# ML estimates for possibly hypothetical materials

At the ML-r²SCAN level, the (101) surface of Y2Hf6Zr7In2N11 (space group Pm) shows a work function φ of 3.13 eV.

According to ML-r²SCAN, a trigonal InRh2(01-13) slab (space group P-3m1) has a work function φ of 4.64 eV.

At the ML-r²SCAN level, a cubic Cu2Ca(1 0 0) slab (space group Fd-3m) shows a work function φ of 2.96 eV.

At the ML-r²SCAN level, a tetragonal Zn4CdNi3(1 1 0) slab (space group I-42m) shows a work function φ of 4.33 eV.

According to ML-r²SCAN, a hexagonal Y27SiB53(11-20) slab (space group P-6m2) has a work function φ of 3.12 eV.

At the ML-r²SCAN level, the (110) surface of BeAl3Si2 (space group Pmmn) shows a work function φ of 4.26 eV.

According to ML-r²SCAN+rVV10, a tetragonal CuHfAs2(1 0 0) slab (space group P4/nmm) has a work function φ of 4.56 eV.

According to ML-r²SCAN, the (110) surface of TaBe2 (space group Cmcm) has a work function φ of 4.45 eV.